Approximate values from a learned model for possibly hypothetical materials (not calculations):

We ran ML-DFT-r2SCAN on LiFeMoO5 (Pnma, no. 62) and found that its K0 is 70 GPa. We ran ML-DFT-r2SCAN on CsNiO2 (P622, no. 177) and found that its static dielectric constant is 8.6. When amorphous SbTeSe (atomic ratio Sb:Te:Se = 21:32:47) is calculated with ML-r2SCAN+rVV10 (remark: a learned potential made the glass), the E_form is -0.03 eV per atom. When Ta3Ge4B2Ir3 (Cm) is calculated with ML-DFT-r2SCAN, the shear modulus G is 94 GPa. We ran ML-DFT-r2SCAN on NaLiH6S2O10(010) surface (P21/c, no. 14) and found that its valence band maximum below the vacuum level is 7.66 eV. When ZrIn31Sb32 (P-43m, no. 215) is calculated with ML-r2SCAN+rVV10, the K0 is 45.7 GPa. We ran ML-DFT-HSE06 on ZnTiO3 (R-3, no. 148) and found that its optical permittivity ε_opt is 4.78. When a neutral vacant nickel site (Va_Ni) in NiAl3Ge3 (P3m1, no. 156) (nickel chemical potential at its upper limit) is calculated with ML-DFT-r2SCAN, the energy of formation is 1.93 eV. When the a-SiO2/a-HfO2 heterostructure with a ternary oxide interlayer of 75 cation% Li and 25 cation% Mg is calculated with ML-DFT-r2SCAN (remark: a learned potential made the glass; this method failed a lab check; the HfO2 is largely crystalline), the threshold voltage shift is -0.750 V. When a dilute Ta impurity in fcc Cu is calculated with ML-DFT-r2SCAN, the enthalpy of dissolution of the solute from its elemental form is 1.39 eV. We ran ML-DFT-r2SCAN on Cd7Te6S (Cm, no. 8) and found that its static dielectric constant is 10.7. We ran ML-DFT-HSE06 on a bromine-for-selenium substitution (Br_Se) in ThSe2 (R3m, no. 160) (remark: further charges may be stable) and found that its (+1/0) CTL above the VBM is 2.11 eV.